amorphous Sn–Zn–Ga–O (23.2 at.% Sn, 7 at.% Zn, 6.6 at.% Ga and 63.2 at.% O) by ML-r2SCAN+rVV10 (remark: a learned potential made the glass) → density 6.28 g/cm³
amorphous W64Al26Hf10 oxide by ML-r2SCAN+rVV10 (remark: a learned potential made the glass) → density 5.27 g/cm³
amorphous Si–Ta–Hf–O (20.6 at.% Si, 7.1 at.% Ta, 4.5 at.% Hf and 67.8 at.% O) by ML-r2SCAN+rVV10 (remark: a learned potential made the glass) → density 4.23 g/cm³
amorphous NiHfAl (atomic ratio Ni:Hf:Al = 60:23:17) by ML-r2SCAN meta-GGA (remark: a learned potential made the glass) → density 9.98 g/cm³
amorphous Te87Al13 oxide by ML-r2SCAN+rVV10 (remark: a learned potential made the glass) → density 5.33 g/cm³
amorphous Ni61B26Si13 by ML-r2SCAN meta-GGA (remark: a learned potential made the glass) → density 7.40 g/cm³
amorphous Ge–Ca–Y–O (24.2 at.% Ge, 10 at.% Ca, 3 at.% Y and 62.8 at.% O) by ML-r2SCAN+rVV10 (remark: a learned potential made the glass) → density 4.14 g/cm³
amorphous Ta–Si–O–N (18.6 at.% Ta, 14 at.% Si, 53.2 at.% O and 14.2 at.% N) by ML-r2SCAN+rVV10 (remark: a learned potential made the glass) → density 5.91 g/cm³
amorphous La–Te–Al–O (22.9 at.% La, 9.2 at.% Te, 6.1 at.% Al and 61.8 at.% O) by ML-r2SCAN+rVV10 (remark: a learned potential made the glass) → density 5.69 g/cm³
amorphous Hf63Si19Zr9Al9 oxide by ML-r2SCAN+rVV10 (remark: a learned potential made the glass) → density 7.27 g/cm³
amorphous Hf–Ba–Si–O (13.5 at.% Hf, 12.8 at.% Ba, 11.3 at.% Si and 62.4 at.% O) by ML-r2SCAN+rVV10 (remark: a learned potential made the glass) → density 5.80 g/cm³
amorphous Ni56B37P7 oxide by ML-r2SCAN+rVV10 (remark: a learned potential made the glass) → density 3.75 g/cm³
amorphous Hf–Ba–O–N (37.1 at.% Hf, 2 at.% Ba, 30.5 at.% O and 30.5 at.% N) by ML-r2SCAN+rVV10 (remark: a learned potential made the glass) → density 9.77 g/cm³
amorphous Si–Al–O–N (34.1 at.% Si, 4.6 at.% Al, 33.7 at.% O and 27.6 at.% N) by ML-r2SCAN+rVV10 (remark: a learned potential made the glass) → density 2.75 g/cm³
amorphous W–La–O (16.3 at.% W, 13.9 at.% La and 69.8 at.% O) by ML-r2SCAN+rVV10 (remark: a learned potential made the glass) → density 6.30 g/cm³
amorphous Al–Y–O–N (22.8 at.% Al, 19.4 at.% Y, 46.8 at.% O and 11 at.% N) by ML-r2SCAN+rVV10 (remark: a learned potential made the glass) → density 4.16 g/cm³
amorphous FeNbZr (atomic ratio Fe:Nb:Zr = 68:23:9) by ML-r2SCAN meta-GGA (remark: a learned potential made the glass) → density 7.88 g/cm³
amorphous Al–Zr–Sr–Ba–O (15.8 at.% Al, 11 at.% Zr, 11 at.% Sr, 2.8 at.% Ba and 59.4 at.% O) by ML-r2SCAN+rVV10 (remark: a learned potential made the glass) → density 4.28 g/cm³
amorphous CoTaFe (atomic ratio Co:Ta:Fe = 77:14:9) by ML-r2SCAN meta-GGA (remark: a learned potential made the glass) → density 10.54 g/cm³
amorphous Co62B28P10 by ML-r2SCAN meta-GGA (remark: a learned potential made the glass) → density 7.65 g/cm³
amorphous Zr71As29 oxide by ML-r2SCAN+rVV10 (remark: a learned potential made the glass) → density 5.10 g/cm³
amorphous CoGaHf (atomic ratio Co:Ga:Hf = 90:7:3) by ML-r2SCAN meta-GGA (remark: a learned potential made the glass) → density 9.18 g/cm³
amorphous B–Ta–Ba–O (20.2 at.% B, 11.9 at.% Ta, 4 at.% Ba and 64 at.% O) by ML-r2SCAN+rVV10 (remark: a learned potential made the glass) → density 4.87 g/cm³
amorphous AlSeS (atomic ratio Al:Se:S = 6:85:9) by ML-r2SCAN+rVV10 (remark: a learned potential made the glass) → density 3.93 g/cm³